Calculated results with some random noise added

With approximate hybrid DFT (HSE06), we obtain for Fe on Ga's site next to Zn on Ga's site in wurtzite GaN in P63mc a transition level above valence band (0/-1) of 0.95 eV.
With approximate hybrid DFT (HSE06), we obtain for a defect pair of P substituting for Si and interstitial H in 4H-SiC in P6₃mc a transition level above valence band (+2/0) of 1.5 eV.
Calculations on Cl on O's site next to Ge on Zr's site in monoclinic ZrO2 in P21/c with approximate hybrid DFT (HSE06) yield a transition level above valence band (+1/-1) of 3.76 eV.